Crystal, Method, Barrier height ΦBn [eV]
CuPd(110) on KBr(110) (rock salt structure), ML-r²SCAN+rVV10 with HSE06 band edges, 2.36
Nb(110) on LiF(110) (rock salt structure), ML-r²SCAN+rVV10 with HSE06 band edges, 4.94
rock salt-structured MgO(001) covered by Tl(0001), ML-r²SCAN+rVV10 with HSE06 band edges, 3.42
paratellurite-structured TeO₂(101) covered by Ni(001), ML-r²SCAN+rVV10 with HSE06 band edges, 1.82